amorphous Al41Sb29Bi18Ge12 oxide by ML-r2SCAN with HSE06's shift (remark: a learned potential made the glass; this method failed a lab check) => predicted Tauc gap 3.92 eV
amorphous Bi49C29Nb22 oxide by ML-r2SCAN with HSE06's shift (remark: a learned potential made the glass; this method failed a lab check) => predicted Tauc gap 3.86 eV
amorphous Mg55Si45 oxynitride with 11% N by ML-r2SCAN with HSE06's shift (remark: a learned potential made the glass; this method failed a lab check) => predicted Tauc gap 5.30 eV
amorphous TiAlOx (Ti:Al = 76:24) by ML-r2SCAN with HSE06's shift (remark: a learned potential made the glass; this method failed a lab check) => predicted Tauc gap 4.07 eV
amorphous Hf83Pt17 oxide by ML-r2SCAN with HSE06's shift (remark: a learned potential made the glass; this method failed a lab check) => predicted Tauc gap 4.37 eV
amorphous Al0.48Mg0.39Si0.13Ox by ML-r2SCAN with HSE06's shift (remark: a learned potential made the glass; this method failed a lab check) => predicted Tauc gap 5.23 eV
amorphous Bi0.56Al0.27Zr0.17Ox by ML-r2SCAN with HSE06's shift (remark: a learned potential made the glass; this method failed a lab check) => predicted Tauc gap 3.48 eV
amorphous La50Ti39C11 oxide by ML-r2SCAN with HSE06's shift (remark: a learned potential made the glass; this method failed a lab check) => predicted Tauc gap 4.55 eV
amorphous Zr44Ti42Si14 oxide by ML-r2SCAN with HSE06's shift (remark: a learned potential made the glass; this method failed a lab check) => predicted Tauc gap 4.31 eV
amorphous Si0.54Al0.34B0.12Ox by ML-r2SCAN with HSE06's shift (remark: a learned potential made the glass; this method failed a lab check) => predicted Tauc gap 6.71 eV
amorphous Si-Al-O-N (cation ratio Si:Al = 85:15, N/(N+O) = 0.66) by ML-r2SCAN with HSE06's shift (remark: a learned potential made the glass; this method failed a lab check) => predicted Tauc gap 4.96 eV
amorphous Ge–Te–Se (32 at.% Ge, 16 at.% Te and 52 at.% Se) by ML-r2SCAN with HSE06's shift (remark: a learned potential made the glass; this method failed a lab check) => predicted Tauc gap 1.12 eV